Estimated by a model fitted to DFT

formula & method & remark & work of separation [J/m²] \\
\hline
PtIn2(111) on Cu3Al(100) & ML-estimated r2SCAN+rVV10 & - & 1.87 \\
Bi(0001)/KBr(110) interface & ML-estimated r2SCAN+rVV10 & this method failed a lab check: a work of adhesion's change between two substrates & 0.25 \\
LiPd(10-10) on SrMg(100) & ML-estimated r2SCAN+rVV10 & - & 2.76 \\
fcc Co(110) on PtCoO2(0001) & ML-estimated r2SCAN+rVV10 & - & 5.58 \\
BaPbO3(001) on rhombohedral GeTe(11-20) & ML-estimated r2SCAN+rVV10 & - & 1.65 \\
cubic TaN(100) on MgPd(100) & ML-estimated r2SCAN+rVV10 & - & 2.81 \\
Im-3m W(110) on I4/m Ga2Te5(100) & ML-estimated r2SCAN+rVV10 & this method failed a lab check: work of separation & 2.49 \\
V2C(010) on MoSe2(0001) & ML-estimated r2SCAN+rVV10 & this method failed a lab check: work of separation & 1.33 \\
P6/mmm ScB2(0001) on Pm-3m HoMg(100) & ML-estimated r2SCAN+rVV10 & - & 4.34 \\
TiAlN2(001) [rock salt (100)] on LaSF(001) & ML-estimated r2SCAN+rVV10 & this method failed a lab check: work of separation & 1.34 \\
Ni(111) on Ta3N5(011) (pseudobrookite structure) & ML-estimated r2SCAN+rVV10 & this method failed its lab check & 1.99 \\
CdCl2(0001) on Bi4O7(010) & ML-estimated r2SCAN+rVV10 & - & 0.23 \\